Surrogate-model predictions

formula & space group & case & functional & remark & result \\
\hline
theta-Al2O3 & - & complex formed by potassium at an interstitial site and an oxygen vacancy (K_{i}–V_{O}) & ML-HSE & shallow levels aren't counted & (3+/+) defect level below the bottom of the conduction band 3.86 eV \\
4H-SiC & - & complex formed by tin on the carbon site and a silicon-on-carbon antisite defect (SnC–SiC) & surrogate HSE & - & pair binding energy for Si_{C}^{0} + Sn_{C}^{0} → (Si_{C}–Sn_{C})^{0} (positive if bound) -0.16 eV \\
α-GaN & - & complex formed by tin on the gallium site and hafnium on the gallium site (SnGa–HfGa) & ML-predicted HSE & - & pair binding energy for Hf_{Ga}^{+} + Sn_{Ga}^{+} + 2 e⁻ → (Hf_{Ga}–Sn_{Ga})^{0} (positive if bound) -0.31 eV \\
hexagonal GeO2 & - & complex formed by yttrium on the germanium site and gallium on the germanium site (YGe–GaGe) & surrogate HSE & shallow levels aren't counted & (+/0) defect level above the top of the valence band 1.37 eV \\
monoclinic HfO2 & P21/c & complex formed by sulfur on the oxygen site and sodium on the hafnium site (SO–NaHf) & estimated HSE & - & pair binding energy for neutral pair from neutral constituents (positive if bound) 4.44 eV \\
monoclinic ZrO2 & P21/c & complex formed by strontium on the zirconium site and beryllium on the zirconium site (SrZr–BeZr) & surrogate HSE & - & pair binding energy for neutral pair from neutral constituents (positive if bound) 1.87 eV \\
zincblende GaAs & - & complex formed by rhenium on the gallium site and chlorine on the arsenic site (ReGa–ClAs) & surrogate HSE & - & pair binding energy for Cl_{As}^{0} + Re_{Ga}^{-} → (Cl_{As}–Re_{Ga})^{-} (positive if bound) 0.91 eV \\
rutile (TiO2) & - & complex formed by an oxygen vacancy and silicon on the titanium site (VO–SiTi) & ML-estimated HSE & - & pair binding energy for neutral pair from neutral constituents (positive if bound) -0.23 eV \\